Estimated by a model fitted to DFT

{"compound": "cubic CoAl(100)/cubic CaSe(100) interface", "method": "estimated r2SCAN+rVV10", "remark": "this method failed a lab check: work of separation", "work of separation per unit area [J/m2]": 2.09}
{"compound": "Pm-3m Ba3SnO(111) on Fd-3m NdPt2(100)", "method": "estimated r2SCAN+rVV10", "work of separation per unit area [J/m2]": 2.11}
{"compound": "Fm-3m Pb(111) on Pm-3m TiRe(100)", "method": "estimated r2SCAN+rVV10", "work of separation per unit area [J/m2]": 2.81}
{"compound": "monoclinic Nb2Se(100)/tetragonal Ba2PbO4(110) interface", "method": "estimated r2SCAN+rVV10", "remark": "this method failed a lab check: work of separation", "work of separation per unit area [J/m2]": 2.11}
{"compound": "P6/mmm VB2(10-12) on R-3m RbSmO2(0001)", "method": "estimated r2SCAN+rVV10", "remark": "this method failed a lab check: work of separation", "work of separation per unit area [J/m2]": 0.61}
{"compound": "I41md NbAs(001) on I4/mcm Ta5Si3(110)", "method": "estimated r2SCAN+rVV10", "work of separation per unit area [J/m2]": 5.37}
{"compound": "Pnma ZrGe(110) on Pm-3m ZrRu(110)", "method": "estimated r2SCAN+rVV10", "work of separation per unit area [J/m2]": 3.14}
{"compound": "I4/mmm Pa(110) on P41212 Ti5Si4(001)", "method": "estimated r2SCAN+rVV10", "work of separation per unit area [J/m2]": 3.49}
{"compound": "cubic ScAuSn(110)/cubic LiBr(110) interface", "method": "estimated r2SCAN+rVV10", "work of separation per unit area [J/m2]": 0.65}
{"compound": "CrSi2-type TaGe2(0001)/palmierite-type Ba3P2O8(0001) interface", "method": "estimated r2SCAN+rVV10", "remark": "this method failed a lab check: work of separation", "work of separation per unit area [J/m2]": 0.68}
{"compound": "Pb(001) on HfSi(111) (FeB structure)", "method": "estimated r2SCAN+rVV10", "remark": "this method has passed no lab check, and failed one on pairs that react", "interface separation energy [J/m2]": 1.36}
{"compound": "cubic La(111)/monoclinic Ir4Si5(10-1) interface", "method": "estimated r2SCAN+rVV10", "work of separation per unit area [J/m2]": 3.39}
{"compound": "hexagonal BN(0001)/monoclinic Sc2Si2O7(110) interface", "method": "estimated r2SCAN+rVV10", "work of separation per unit area [J/m2]": 0.31}
{"compound": "F-43m CuCl(110) on Fm-3m CaF2(110)", "method": "estimated r2SCAN+rVV10", "work of separation per unit area [J/m2]": 0.45}
{"compound": "Hf(0001) on TiN(110) (rock salt structure)", "method": "estimated r2SCAN+rVV10", "remark": "this method has passed no lab check, and failed one on pairs that react", "interface separation energy [J/m2]": 4.07}
{"compound": "cubic YSe(100)/NaCl-type TbN(100) interface", "method": "estimated r2SCAN+rVV10", "remark": "this method failed a lab check: work of separation", "work of separation per unit area [J/m2]": 1.15}